Machine-learning estimates, not calculations

We ran ML-estimated r²SCAN+rVV10 on cubic Cs(110)/tetragonal Pt3Ge(112) and found that its interface separation energy is 1.43 J m⁻².
We ran ML-estimated r²SCAN+rVV10 on cubic BaF2(110)/monoclinic BiVO4(110) and found that its interface separation energy is 0.7 J m⁻².